Within ML-r2SCAN, SiO₂/HfO₂ (amorphous, oxide dipole layer with Sn/Cs = 50/50) (remark: a learned potential made the glass; this method failed a lab check; the HfO2 is largely crystalline) is found to have a change in threshold voltage of -1.121 V. Within ML-r2SCAN, SiO₂/HfO₂ (amorphous, oxide dipole layer with Ta/P = 50/50) (remark: a learned potential made the glass; this method failed a lab check; the HfO2 is largely crystalline) is found to have a change in threshold voltage of -0.409 V. Within ML-r2SCAN, amorphous SiO2/HfO2 with an oxide layer of 75% Be and 25% Li (remark: a learned potential made the glass; this method failed a lab check; the HfO2 is largely crystalline) is found to have a change in threshold voltage of -0.226 V. Within ML-r2SCAN, a-SiO₂/BO_x/a-HfO₂ (remark: a learned potential made the glass; this method failed a lab check; the HfO2 is largely crystalline) is found to have a change in threshold voltage of -0.140 V.